MoCaTeO6 (P-421m, tetragonal), Mo-on-Te antisite (MoTe) by ML-HSE06 (remark: further charges may be stable) → transition level above valence band (+1/0) 2.91 eV
ZnScPO8S (I-4m2, tetragonal), interstitial O (O_i) by ML-r2SCAN with HSE06 band edges (remark: further charges may be stable) → transition level above valence band (+1/0) 1.34 eV